Estimated by a model fitted to DFT

According to estimated r2SCAN meta-GGA, In migration by the interstitial mechanism in ZrO2 (P42/nmc) (tetragonal, charge +3) has a migration barrier of 2.14 eV.
According to estimated HSE06 hybrid DFT, interstitial Cu next to interstitial H in monoclinic HfO2 (P21/c) (remark: shallow levels aren't counted) has a transition level above valence band (0/-2) of 5.2 eV.
According to ML-predicted HSE06 hybrid DFT, Mg on Al's site next to Sc on Al's site in alpha-Al2O3 (R-3c) (remark: shallow levels aren't counted) has a transition level above valence band (+1/0) of 0.34 eV.